Rough figures, taken from calculations and perturbed at random

zinc-blende ZnS, P interstitial [-1] by approximate r2SCAN -> diffusion barrier (in all three dimensions) 0.78 eV
hexagonal La2O3 (P-3m1), substitutional germanium on the lanthanum sublattice paired with a vacancy on the oxygen site by approximate HSE06 -> (+1/-1) level measured from the valence band maximum 3.82 eV
diamond cubic Si (Fd-3m), complex of a Sb_Si substitution and substitutional Sn on the Si sublattice by approximate HSE06 -> binding energy (positive if they attract) (Fermi level at the valence band's top) -0.13 eV
cubic InP (F-43m), Si_In-V_In pair by approximate HSE06 (remark: Si_In–v_In can rearrange into a lower defect) -> ε(0/-1) above the valence band maximum -0.03 eV
zinc-blende ZnSe, In on the Zn site paired with a Zn vacancy with charge -1 by approximate r2SCAN -> rate-limiting migration barrier (in all three dimensions) 1.44 eV
polar orthorhombic HfO2, F_O-Si_Hf pair by approximate HSE06 -> binding energy of the pair in charge state +1 0.67 eV
wurtzite ZnO (P63mc), sulfur substituting for oxygen beside substitutional sulfur on the oxygen sublattice by approximate HSE06 (remark: the host may rearrange around S_O(+2)) -> binding energy (positive if they attract) (S_O(0) + S_O(+2) → S_O–S_O(+2)) 0.74 eV
diamond, Ge on C's site next to interstitial C by approximate HSE06 -> binding energy in the neutral charge state 0.85 eV